formula & symmetry & theory & γ_surf [J/m^2] \\
\hline
PtMgAl (100) surface & P21/c, #14 & ML-DFT-r2SCAN & 1.12 \\
KMgAsO4 (110) surface & Pna21, #33 & ML-r2SCAN+U & 0.63 \\
Co3Cu4Ni3Ge9 (11-20) surface & P3m1, #156 & ML-vdW-DF-cx & 1.37 \\
KBa7Bi2SbTe3 (-111) surface & P1, #1 & ML-r2SCAN+rVV10 & 0.53 \\